ML-RPBE predicts that CrGe₂Hf(100) (#55) has a DFT (RPBE) adsorption energy for N* of -1.37 eV. an ML model of the study of adsorption in HSE06+D4 (starting from r²SCAN's structures) predicts that CaGa₂Ni(113) (#63) has an energy change on sulfur adsorption using the HSE06 hybrid functional with Grimme's D4 dispersion of -2.32 eV. an ML model of the study of adsorption in HSE06 (starting from r²SCAN's structures) predicts that the (100) surface of AlV3O9 (C2/c) has an adsorption energy E_ads of OH calculated with the HSE06 hybrid functional of 1.45 eV. ML-RPBE predicts that C₃Hf₄Pb₂(101̄2) (#164) has a DFT (RPBE) adsorption energy for H* of -0.46 eV. an ML model of the study of adsorption in HSE06+D4 (starting from r²SCAN's structures) predicts that the (111) surface of Ca6Bi2NS (Fm-3m) has an energy change on fluorine adsorption using the HSE06 hybrid functional with Grimme's D4 dispersion of -3.15 eV. ML-r2SCAN predicts that the (001) surface of Y4Sn2Ge (C2/m) has a meta-GGA (r2SCAN) adsorption energy for *H of -0.65 eV. ML-RPBE predicts that Ru₃Y₁₆Zn₁₂Zr(100) (#105) has a DFT (RPBE) adsorption energy for H* of -0.81 eV. ML-RPBE gives Ag₃Ga₂Li₃(112̄3) (#160) a DFT (RPBE) adsorption energy for O* of -0.77 eV. an ML model of the study of adsorption in HSE06+D4 (starting from r²SCAN's structures) predicts that Mo₃Sn(110) (#133) has an energy change on hydrogen adsorption using the HSE06 hybrid functional with Grimme's D4 dispersion of -0.93 eV. ML-r2SCAN predicts that the (110) surface of La2BiTe (Pnma) has a meta-GGA (r2SCAN) adsorption energy for *O of -2.95 eV. ML-RPBE gives Ga₂MnSn(110) (#123) an energy of adsorption of OH (GGA-RPBE) of -0.06 eV. ML-RPBE predicts that Al₂NbSi₂V(111̄) (#5) has a DFT (RPBE) adsorption energy for H* of -0.42 eV. an ML model of the study of adsorption in HSE06 (starting from r²SCAN's structures) predicts that the (0001) surface of Mg2V9N10 (P-3m1) has a Cl adsorption energy (HSE06) of -1.85 eV. an ML model of the study of adsorption in HSE06 (starting from r²SCAN's structures) gives Br₅La₄Se(203̄) (#12) a S adsorption energy (HSE06) of -2.00 eV. ML-RPBE gives GaHoTi(112̄0) (#194) a DFT (RPBE) adsorption energy for H* of -1.05 eV. an ML model of the study of adsorption in HSE06+D4 (starting from r²SCAN's structures) gives Au₄GeY₈Zn₃(210) (#99) an energy change on carbon adsorption using the HSE06 hybrid functional with Grimme's D4 dispersion of 2.07 eV. ML-RPBE predicts that the (001) surface of VMnSe4 (Pm) has a DFT (RPBE) adsorption energy for H* of 0.33 eV. ML-r2SCAN gives AlC₂Nb₄Zn(0001) (#187) a meta-GGA (r2SCAN) adsorption energy for *F of -2.51 eV. ML-RPBE predicts that MgO₃V₂(001) (#71) has a DFT (RPBE) adsorption energy for N* of -0.11 eV. ML-r2SCAN predicts that Ge₄Ni₂SrY(013) (#38) has an E_ads of CO (r2SCAN) of -1.70 eV. ML-r2SCAN gives TcW(221) (#221) a meta-GGA (r2SCAN) adsorption energy for *Cl of -2.25 eV. an ML model of the study of adsorption in HSE06+D4 (starting from r²SCAN's structures) predicts that Cu₉Li₂Sr(221) (#127) has an energy change on nitrogen adsorption using the HSE06 hybrid functional with Grimme's D4 dispersion of 0.04 eV. ML-RPBE gives Ge₂NTa₂(0001) (#194) a DFT (RPBE) adsorption energy for N* of 0.28 eV. an ML model of the study of adsorption in HSE06+D4 (starting from r²SCAN's structures) gives olivine-type dicalcium germanate(100) an energy change on hydrogen adsorption using the HSE06 hybrid functional with Grimme's D4 dispersion of 1.05 eV.